Rough figures, taken from calculations and perturbed at random.

Evaluating the highest saddle-point energy for solute jumps for diffusion of the As_N-V_N complex in wurtzite gallium(III) nitride (charge state +1) with approximate DFT-HSE06 gives 3.36 eV.
For the Ti (0001)/GaS monolayer junction (remark: the sheet didn't stay whole), the rigid work of separation expected from approximate r2SCAN+rVV10 is 6.17 J/m².
Modelling aluminum substituted for gallium or indium at the interface between In0.5Ga0.5P and the GaAs(001) substrate (1.56×10¹⁴ per cm²) with approximate DFT-HSE06, one finds that the energy change on moving the impurity from the interior of GaAs to the interior of In0.5Ga0.5P is about -0.2 eV.
Estimated pair binding energy (n-type limit, E_F = E_c, energy cost of separating the pair) for the (V_O–F_O) defect complex in cubic yttrium(III) oxide (approximate DFT-HSE06): about -0.2 eV.
Estimated pair binding energy (neutral pair from neutral constituents, energy cost of separating the pair) for Al on Ga's site next to B on Ga's site in wurtzite GaN (P63mc) (approximate DFT-HSE06): about 0.37 eV.
What does approximate DFT-HSE06 give for the metastable transition level ε(-/2-) measured down from the CBM of the (N_O–C_O) defect complex in monoclinic zirconium oxide (P21/c) (remark: a level of C_O–N_O may be missing)? 1.21 eV.
Checked the approximate r2SCAN with hybrid band edges hole barrier from GaN into Hf1O1.71N0.19 for a-HfO1.71N0.19/GaN (remark: a learned potential made the glass) and got -0.10 eV.
We report the approximate HSE06+SOC hole barrier from Mg0.375Zn0.625O into ZnO for Mg0.375Zn0.625O/ZnO on ZnO(10−10) (remark: this method failed a lab check: barrier for holes) as -0.39 eV.
